# Values estimated by a neural network for possibly hypothetical materials

Formula	Method	Remark	Density (d) [g cm⁻³]
Co79Bi12B9 glass	ML-r²SCAN	a learned potential made the glass	9.25
SiO2-SrO-BaO glass (molar ratio 53:43:4)	ML-r2SCAN+rVV10	a learned potential made the glass	3.61
Co69B15Mo12Ge4 glass	ML-r²SCAN	a learned potential made the glass	8.78
amorphous Sn86Ga5In6Zn3 oxide	ML-r2SCAN+rVV10	a learned potential made the glass	6.54